We used a machine-learned model to estimate what the named method would give for every value below; these are not calculations or measurements. Some random noise has been added.

The ML-predicted r2SCAN value of the bulk-to-interface transfer energy (dopant energy at the best interface site minus that in the semiconductor) for the Zn interstitial at the interface that Si(110) forms with CoSi (FeSi type) (remark: an idealized interface) is -2.5 eV.
If you need the interface segregation energy (lowest-energy interface site minus semiconductor bulk site) for the Os (hcp)/Si(110) heterointerface hosting interstitial Ta (remark: an idealized interface), ML-predicted r2SCAN gives -2.39 eV.
The value we adopt for the ML-predicted r2SCAN interfacial dopant segregation energy of an interstitial Nb atom sitting between the Be film and the Si(110) surface (remark: an idealized interface) is -2.2 eV.
The short answer is that the ML-predicted r2SCAN segregation energy per dopant atom for the NbGe2 (CrSi2 type)/Si(110) interface with substitutional As (remark: an idealized interface) is -1.3 eV.
For the segregation energy of an interface between NbGe2 and Si(111) containing B on the Si sublattice (remark: an idealized interface), ML-predicted r2SCAN yields -1.0 eV.
Within the ML-predicted r2SCAN approximation, the segregation energy (best interface site versus semiconductor bulk, negative values favour pile-up) for Se occupying one Si site at the buried interface of NbSi2-covered SiGe(001) (remark: an idealized interface) takes the value -1.90 eV.
The predicted interface segregation energy (referenced to the dopant inside the semiconductor, negative if the best interface site attracts it) for one S atom in place of a host Si atom at the interface of LaZn4 on Si(001) (remark: an idealized interface), using ML-predicted r2SCAN, is -3.8 eV.
What does ML-predicted r2SCAN give for the segregation energy (minimum dopant energy over interface sites minus its energy within the semiconductor) of the WSi2/Si(001) interface with substitutional S (remark: an idealized interface)? about -2.4 eV.
